Estimates for ideal, clean interfaces

## hexagonal C(0001)/monoclinic NbAs₂(201̄)
ML-r²SCAN+rVV10 results
work of separation: 0.42 J/m²

## bcc Ta(110)/4H-CdBr₂(0001) [4H polytype]
ML-r²SCAN+rVV10 results
remark: this method failed a lab check: work of separation
work of separation: 0.73 J/m²

## Fm-3m Rh(111) on P-62m TaN(10-10)
ML-r²SCAN+rVV10 results
work of separation: 4.48 J/m²

## hexagonal Be(0001)/cubic RhSi(100)
ML-r²SCAN+rVV10 results
work of separation: 2.61 J/m²

## Im-3m Ta(110) on F-43m GaN(110)
ML-r²SCAN+rVV10 results
remark: this method failed a lab check: work of separation
work of separation: 3.87 J/m²

## hexagonal Mo₂GaC(101̄2)/bcc Na(110)
ML-r²SCAN+rVV10 results
work of separation: 1.34 J/m²

## tetragonal SrGa₄(103)/orthorhombic InGaN₂(010) [wurtzite (10-10)]
ML-r²SCAN+rVV10 results
remark: this method failed a lab check: work of separation
work of separation: 1.7 J/m²

## P6/mmm FeSn(10-10) on Pm-3m LuPd(100)
ML-r²SCAN+rVV10 results
work of separation: 2.96 J/m²

## monoclinic NbSe₃(101̄)/tetragonal CuInSe₂(101)
ML-r²SCAN+rVV10 results
remark: this method failed a lab check: work of separation
work of separation: 0.32 J/m²

## cubic V₃Sn(100)/cubic Ir(111)
ML-r²SCAN+rVV10 results
work of separation: 4.77 J/m²

## fcc Th(100)/tetragonal Mo₅Si₃(101)
ML-r²SCAN+rVV10 results
work of separation: 3.38 J/m²

## cubic MgAu(100)/cubic ZrO₂(111)
ML-r²SCAN+rVV10 results
remark: this method failed a lab check: work of separation
work of separation: 1.44 J/m²

## Td-WTe₂(001)/hexagonal Tc(0001)
ML-r²SCAN+rVV10 results
work of separation: 1.68 J/m²

## rhombohedral PdCoO₂(011̄2)/perovskite Ti₃AlC(100)
ML-r²SCAN+rVV10 results
work of separation: 3.46 J/m²

## fcc Pt(100)/cubic C(110)
ML-r²SCAN+rVV10 results
remark: this method failed a lab check: work of separation
work of separation: 4.68 J/m²

## fcc Al(111)/L12 Ni₃Si(111)
ML-r²SCAN+rVV10 results
work of separation: 3.46 J/m²

## hexagonal YB₂(101̄1)/orthorhombic MgB₄(001)
ML-r²SCAN+rVV10 results
remark: this method failed a lab check: work of separation
work of separation: 2.5 J/m²

## Pnnm Pd2B(110) on Pm-3m LaPb3(110)
ML-r²SCAN+rVV10 results
work of separation: 2.19 J/m²

## tetragonal BaWO₄(101)/orthorhombic K₂PtS₂(001)
ML-r²SCAN+rVV10 results
work of separation: 0.71 J/m²

## cubic ScPd₃(110)/β-ZrMo₂O₈(001)
ML-r²SCAN+rVV10 results
remark: this method failed a lab check: work of separation
work of separation: 1.83 J/m²

## fcc Au(110)/bcc Cs(110)
ML-r²SCAN+rVV10 results
work of separation: 1.21 J/m²

## CsCl-type LiTl(110)/orthorhombic P₂O₅(100)
ML-r²SCAN+rVV10 results
remark: this method failed a lab check: work of separation
work of separation: 0.93 J/m²

## α-Pt₂Si(112)/rhombohedral LaAlO₃(011̄2)
ML-r²SCAN+rVV10 results
remark: this method failed a lab check: work of separation
work of separation: 1.77 J/m²

## hexagonal NbB₂(112̄0)/orthorhombic Ta₃N₅(110)
ML-r²SCAN+rVV10 results
remark: this method failed a lab check: work of separation
work of separation: 2.64 J/m²